Rough figures, taken from calculations and perturbed at random

Calcium on the hafnium site next to lutetium in place of one hafnium atom in monoclinic HfO2 [P21/c] was studied in approximate HSE06 (remark: the host may rearrange around Ca_Hf–Lu_Hf(+2); the host may rearrange around Ca_Hf(0)), where its binding energy (positive if they attract) (Fermi level at the host's own trapped hole's level) equals 1.13 eV.